All values below are estimates from a machine-learned model of what the named method would give, not calculations or measurements. Some random noise has been added.

Surrogate r2SCAN puts the dopant segregation energy for Au (fcc) on Si(001) with the S interstitial at the interface (remark: an idealized interface) at -1.72 eV.
Q: What is the surrogate r2SCAN bulk-to-interface transfer energy (dopant energy at the best interface site minus that in the semiconductor) for the Al_i defect at the interface that Si3Ge(001) forms with amorphous HfO2 (remark: an idealized interface; a learned potential made the glass)? A: about -4.3 eV.
Question: For the Sc(0001)/B-ended aluminium diboride-type ZrB2(0001) stack with B at a dose of 1.3e15 cm^-2 between the layers (remark: this method has passed no lab check, and failed one on pairs that react), what is the relaxed separation work in surrogate r2SCAN+rVV10? Answer: 4.8 J/m2.
If you need the relaxed work of adhesion for Ru(0001)/MgO(110) (rock salt structure) with S at a dose of 9.6e14 cm^-2 between film and substrate (remark: not checked against measurements), surrogate r2SCAN gives 0.4 J/m².
Within surrogate HSE06, the neutral-pair binding energy (positive when the pair is more stable than its separate neutral parts) for the 1NN complex of H occupying one Si site with As at a site normally held by Si in SiGe, ordered as zinc blende (the real alloy is random) comes to about 1.1 eV.
With surrogate r2SCAN+rVV10, the interfacial work of separation (both surfaces relaxed, impurity retained by the one that binds it more strongly) for the Sn(100)-on-PdCoO2(01-12) (delafossite structure) interface carrying H at an areal density of 5.8 nm^-2 (remark: this method has passed no lab check, and failed one on pairs that react) is 1.13 J/m2.
Evaluating the work of adhesion (energy per area to part the interface into relaxed surfaces, leaving the impurity where the energy is lower) for Ru(0001) bonded to CdF2(111) (fluorite structure) with 8.0 atoms of Cr per square nanometre in between (remark: not checked against measurements) with surrogate r2SCAN gives about 1.5 J/m².
Checked the surrogate HSE06 association energy (energy released on pairing, with all species neutral) for C on the N sublattice in the first coordination shell of Sb on the N sublattice in β-Si3N4 and got about 1.73 eV.
In the surrogate HSE06 description of a single Sc atom replacing Si and substitutional Cd on the Si site side by side in Si (Fd-3m), the pair stabilization energy (energy saved by combining two neutral defects into a neutral complex) is 1.6 eV.
